Machine-learning estimates, not calculations

{"formula": "4H-SiC", "case": "Sc_C-Au_Si pair", "xc": "ML-HSE06", "E_b for neutral defects (> 0 is attractive) [eV]": 3.21}
{"formula": "gallium nitride (GaN)", "case": "Hf_Ga-C_Ga pair", "xc": "estimated HSE06", "E_b for C_Ga⁺ + Hf_Ga⁺ -> (C_Ga-Hf_Ga)²⁺ (> 0 is attractive) [eV]": 0.04}